Estimated by a model fitted to DFT

We ran surrogate r2SCAN+rVV10 on cubic LaMg (100) covered by Cu3Au-type HfIr3 (110) and found that its interfacial work of separation is 4.1 J/m^2.
When P4/mmm TaRu(110) on P63/mmc MoTe2(0001) is calculated with surrogate r2SCAN+rVV10 (remark: this method failed a lab check: work of separation), the interfacial work of separation is 1.5 J/m^2.